Predictions of a model fitted to DFT for materials that may not exist (not simulated directly).

We ran ML-r2SCAN with HSE06 band edges on O-site Cl in Sr₃Y₂O₆ (strontium yttrium oxide) (#139) (defect formation energy minimized over growth conditions) (remark: further charges may be stable) and found that its formation energy with Fermi level in mid gap is -0.11 eV.
When Pd-site Mn in PdSe₂ (palladium selenide) (#14) is calculated with an ML model of the study of a defect (r2SCAN+rVV10, against HSE06's band edges) (remark: further charges may be stable), the defect's formation energy in mid-gap, under the growth that favours it is 0.30 eV.
We ran ML-r2SCAN with HSE06 band edges on N-site S in GaSiCN (#160) (defect formation energy minimized over growth conditions) (remark: further charges may be stable) and found that its formation energy with Fermi level in mid gap is 2.24 eV.
We ran ML-r2SCAN+rVV10 with HSE06 band edges on Cu on Zn's site in ZnAlSbTe (R3m) (in the growth that favours it most) (remark: further charges may be stable) and found that its formation energy with Fermi level in mid gap is -0.07 eV.
We ran ML-r2SCAN+rVV10 with HSE06 band edges on the Te vacancy in NaCa₂YTe₄ (sodium calcium yttrium telluride) (#10) (defect formation energy minimized over growth conditions) (remark: further charges may be stable) and found that its formation energy with Fermi level in mid gap is 0.67 eV.
We ran ML-r2SCAN with HSE06 band edges on interstitial La in LaN (Fm-3m) (in the growth that favours it most) (remark: further charges may be stable) and found that its formation energy with Fermi level in mid gap is 3.32 eV.
When Ag at an interstitial site in GeSiO₄ (#152) is calculated with an ML model of the study of a defect (r2SCAN, against HSE06's band edges) (remark: further charges may be stable), the defect's formation energy in mid-gap, under the growth that favours it is 1.81 eV.
We ran ML-r2SCAN with HSE06 band edges on Si on V's site in GaVO4 (Cmcm) (in the growth that favours it most) (remark: further charges may be stable) and found that its formation energy with Fermi level in mid gap is 1.27 eV.
We ran ML-r2SCAN with HSE06 band edges on the Zn vacancy in AgZn₃GaS₅ (silver zinc gallium sulfide) (#1) (defect formation energy minimized over growth conditions) (remark: further charges may be stable) and found that its formation energy with Fermi level in mid gap is 0.80 eV.
We ran ML-r2SCAN+rVV10 with HSE06 band edges on S-site N in GaS (gallium sulfide) (#187) (defect formation energy minimized over growth conditions) (remark: further charges may be stable) and found that its formation energy with Fermi level in mid gap is 1.47 eV.
We ran ML-r2SCAN with HSE06 band edges on Zr on Bi's site in Lu3Cu3Bi4 (I-43d) (in the growth that favours it most) (remark: further charges may be stable) and found that its formation energy with Fermi level in mid gap is 2.51 eV.
We ran ML-r2SCAN+rVV10 with HSE06 band edges on interstitial Tl in TlYPo2 (R-3m) (in the growth that favours it most) (remark: further charges may be stable) and found that its formation energy with Fermi level in mid gap is 1.61 eV.
We ran ML-r2SCAN with HSE06 band edges on Sb-site Si in double perovskite Ca₂ScSbO₆ (defect formation energy minimized over growth conditions) (remark: further charges may be stable) and found that its formation energy with Fermi level in mid gap is 1.63 eV.
We ran an ML model of the study of a defect (r2SCAN+rVV10, against HSE06's band edges, with one trapped carrier's self-interaction removed) on Se-site S in MgSrSe₂ (magnesium strontium selenide) (#31) (remark: further charges may be stable) and found that its defect's formation energy in mid-gap, under the growth that favours it is 0.20 eV.
We ran ML-r2SCAN with HSE06 band edges on an In-on-Li antisite in LiInSe₂ (lithium indium selenide) (#122) (defect formation energy minimized over growth conditions) (remark: further charges may be stable) and found that its formation energy with Fermi level in mid gap is 0.06 eV.
When a S interstitial in Ge₂SeS₃ (#6) (defect formation energy minimized over growth conditions) is calculated with ML-r2SCAN+rVV10 with HSE06 band edges (remark: further charges may be stable), the formation energy with Fermi level in mid gap is 1.13 eV.